Machine-learning estimates, not calculations

Crystal	System	Theory	Remark	Result
4H-SiC	Ge_C substitution next to interstitial Cu	ML-estimated HSE06	-	binding energy (positive if they attract) (Ge_C(0) + Cu_i(+1) → Ge_C–Cu_i(+1)) 0.29 eV
polar orthorhombic HfO2	nearest-neighbour configuration of S at a site normally held by O and the Mg-on-Hf substitution	surrogate HSE06	shallow levels aren't counted	energy of the 0/-2 transition below the conduction band bottom 3.48 eV